In0.25Al0.5625Ga0.1875N/Al0.3125Ga0.6875N on GaN(0001) was studied in ML-HSE06 with spin–orbit coupling (remark: this method failed a lab check), where its electron barrier from the first layer into the second equals 0.5 eV.

Pd on Cu's site in BaCu6Ge2S8 (Pbcm) was studied in ML-hybrid DFT (HSE06) (remark: further charges may be stable), where its transition level above valence band (0/-1) equals 1.2 eV.

Ca3 Se4 Y1 (110) (Cmmm) was studied in ML-r²SCAN+rVV10, where its surface energy equals 1.2 J/m².

Within ML-hybrid DFT (HSE06), Ni on Li's site in LiNiSbS3 (P212121) (remark: further charges may be stable) is found to have a transition level above valence band (+1/0) of 1.0 eV.

The (-143) surface of MgSi3O7 (P-1) was studied in ML-DFT (r2SCAN), where its surface energy equals 1.1 J/m².

Within ML-DFT (r2SCAN), PtS-type PtO (112) (from the bulk band edges) is found to have an ionization energy of 5.7 eV.

LaMo(PO4)2 (P-3m1) was studied in ML-hybrid DFT (HSE06), where its electronic permittivity equals 3.2.

Al2 Ge1 S1 (Pna2_1) (temperature: 300) was studied in ML-DFT (r2SCAN), where its mean lattice thermal conductivity with one isotope of each element at 300 K by the Boltzmann equation in r2SCAN equals 17 W/(m K).